Machine-learning estimates, not calculations

With ML-r²SCAN+rVV10, we obtain for the P6_3/mcm Nb5N6(10-12)/Fm-3m Ir(100) interface a work of separation of 3.47 J/m².
With ML-r²SCAN+rVV10, we obtain for the P2_13 CoSi(100)/Pn-3m Cu2O(110) interface (remark: this method failed a lab check: work of separation) a work of separation of 2.1 J/m².
Calculations on the P4_2/mnm MgF2(110)/F-43m AlP(110) interface with ML-r²SCAN+rVV10 yield a work of separation of 1.14 J/m².
With ML-r²SCAN+rVV10, we obtain for the Cmcm NiB(010)/F-43m TaRuSb(110) interface (remark: this method failed a lab check: work of separation) a work of separation of 2.83 J/m².
Calculations on the Cmcm ScGe(111)/C2/m Ni3Sn4(100) interface with ML-r²SCAN+rVV10 yield a work of separation of 2.58 J/m².
Calculations on the Pm-3m SrHg(110)/P4_32_12 Cu2S(100) interface with ML-r²SCAN+rVV10 (remark: this method failed a lab check: work of separation) yield a work of separation of 1.88 J/m².
Calculations on the P2_13 CoSi(110)/Pm-3m HoMg(110) interface with ML-r²SCAN+rVV10 yield a work of separation of 2.99 J/m².
With ML-r²SCAN+rVV10, we obtain for the I4/mmm MoSi2(101)/Pmc2_1 InGaN2(010) [wurtzite (10-10)] interface (remark: this method failed a lab check: work of separation) a work of separation of 2.55 J/m².
Calculations on P4/mmm FeNi(100) on C2/m NbSb2(10-1) with ML-r²SCAN+rVV10 yield a work of separation of 2.36 J/m².
Calculations on the P-3m1 TiTe2(0001)/I4/mcm W2B(101) interface with ML-r²SCAN+rVV10 yield a work of separation of 1.62 J/m².
With ML-r²SCAN+rVV10, we obtain for the C2/c BiVO4(11-1)/Pnma SrIn2O4(001) interface a work of separation of 0.95 J/m².
Calculations on P63/mmc Ti(0001) on Pbcm CaNb2O4(010) with ML-r²SCAN+rVV10 (remark: this method failed a lab check: work of separation) yield a work of separation of 1.28 J/m².
With ML-r²SCAN+rVV10, we obtain for the Fm-3m Co2FeAl(111)/Fm-3m Al(100) interface a work of separation of 4.18 J/m².
Calculations on the Fd-3m HfMo2(111)/P4/nmm SnO(001) interface with ML-r²SCAN+rVV10 (remark: this method failed a lab check: work of separation) yield a work of separation of 2.02 J/m².
Calculations on the I4/mmm Pt2Si(100)/P4/nmm BiOCl(001) interface with ML-r²SCAN+rVV10 (remark: this method failed a lab check: work of separation) yield a work of separation of 0.43 J/m².
Calculations on the P6_3/mmc Hf(10-11)/P-31m Ta2N(11-2-1) interface with ML-r²SCAN+rVV10 yield a work of separation of 5.29 J/m².